# Estimates from a network trained on simulations for real and hypothetical materials (not first-principles results)

[ML-r2SCAN] Y10Si2B3Ir2 (I4/mmm): hydrostatic bulk modulus = 79 GPa
[ML-DD-r2SCANH with spin-orbit coupling] Au3BO3 (R-3c): excess of the least direct gap over the band gap by DD-r2SCANH = 0.053 eV
[ML-r2SCAN] LaTbMgAl (F-43m) (remark: 4f moments left out): net moment = 0.001 μB/atom
[ML-r2SCAN] Ca2CoPtN (Cm): daylight through a 10 nm film = 32.7 %
[ML-r2SCAN] Ca2Pt7GeAs3 (I-4m2): transverse sound speed = 1.62 km/s
[ML-r2SCAN+rVV10 with HSE06 band edges] P63/mmc BaAgP(0001) on C2/m SrBi2O4(100): conduction offset (film less substrate) = 0.56 eV
[ML-r2SCAN] ordered Ca2.5Ba0.5AlN3 (Pm): net moment = 0.000 μB/atom
[ML-r2SCAN+rVV10 shifted to the HSE06 gap] Rb3Sc3US8 (R-3m): refractive index at 589 nm (across c) = 2.31
[ML-r2SCAN+rVV10] Zn(0001) on B-ended Ta2B(001) (CuAl2 structure) (remark: this method failed a lab check): contact angle = 0 degrees
[ML-r2SCAN] LaEu2P2 (I4/mmm): mean phonon frequency = 137 cm-1
[ML-r2SCAN+U] CoMnF4 (I4/mcm): electron mass (in the ab plane) = 3.4 m_e
[ML-r2SCAN] YPd2Zn5 (Pbam): states at Fermi level = 0.378 per eV per atom
[ML-r2SCAN] MgZr2Zn12Ag (Pmm2): longitudinal sound speed = 4.67 km/s
[ML-r2SCAN with HSE06 band edges] CaZnAsF (P4/nmm), F vacancy, in the growth that favours it most (remark: further charges may be stable): formation energy with Fermi level at valence band top (charge +1) = 0.08 eV
[ML-r2SCAN+rVV10] SrRuAs (P4/nmm): daylight through a 10 nm film = 37.4 %
[ML-r2SCAN] PdZn5 (Pmmn): interband ε2 (0.5 eV) = 61